Na5Ag3Ti4O12 (space group #12) by ML-DFT-HSE06 -> static dielectric constant κ 21.4